1. thallium lead rhenium chloride (Tl2PbReCl8) (#2): ML-r²SCAN+rVV10 effective hole mass 3.5 m0